Task: estimate the ML-r2SCAN+U result for PuRuHoO₆ [P312].
Answer: effective mass of a hole (m*h) 5.3 m_0

Q: What does ML-r2SCAN meta-GGA give for a (10-10)-oriented Sn₃C₂Te surface [P6₃/mmc]?
A: The surface energy is 0.48 J/m2.

Task: estimate the ML-r2SCAN+rVV10 result for Fm-3m Rh(110) on Cmcm Gd3NbO7(111) (remark: this method failed a lab check).
Answer: W_sep 1.89 J/m2

Task: estimate the ML-r2SCAN meta-GGA result for the amorphous SiO₂/HfO₂ interface modified by an oxide layer of 75 at.% Ga and 25 at.% B on a cation basis (remark: a learned potential made the glass; this method failed a lab check; the HfO2 is largely crystalline).
Answer: Vt shift 0.097 V

Task: estimate the ML-r2SCAN+rVV10 with HSE06 band edges result for the point defect Hᵢ in Al₅Sb₃Te₃ [P222₁] (remark: further charges may be stable).
Answer: ε(+1/0) − Ev 0.66 eV

Task: estimate the ML-r2SCAN meta-GGA result for NiPdHf₄ [I422].
Answer: formation energy from the elements -0.38 eV/atom

Task: estimate the ML-HSE06+SOC result for a Ga₀.₈₁₂₅In₀.₁₈₇₅As/Al₀.₅In₀.₅As heterostructure on GaAs(001) (remark: this method failed a lab check).
Answer: conduction-band edge of the second layer above that of the first layer 0.31 eV

Task: estimate the ML-r2SCAN meta-GGA result for Ir₅Mn₂N₂As [P4/mbm].
Answer: formation energy from the elements -0.12 eV/atom